Estimates for ideal, clean interfaces

formula & theory & work of interfacial separation [J/m^2] \\
\hline
Fm-3m Ag(110) on Pm-3m SrTl(100) & ML-r2SCAN+rVV10 & 1.97 \\